These notes report only estimates from a machine-learned model of what the named methods would give, not calculations or measurements. Some random noise has been added.

If ML-predicted r2SCAN is used for a single S interstitial at the plane of contact between PtTe2 and Si(110) (remark: an idealized interface), the resulting interface segregation energy is about -2.3 eV.
For a complex of Ba substituting for Si and the O_i defect at nearest-neighbour separation in SiGe, ordered as zinc blende (the real alloy is random), we find the ML-predicted HSE06 pair stabilization energy (energy saved by combining two neutral defects into a neutral complex) to be about 1.3 eV.
We report the ML-predicted HSE06 pair binding strength (energy by which the neutral pair lies below its separate neutral constituents) for the first-neighbour pair formed by the Ag interstitial and the Au_i defect in GaAs (F-43m) as about 1.3 eV.
The predicted neutral binding energy (referenced to the two isolated neutral defects, positive if pairing is favoured) for an extra Li atom between lattice sites and Nb on the Si sublattice side by side in silicon, using ML-predicted HSE06, is 1.06 eV.
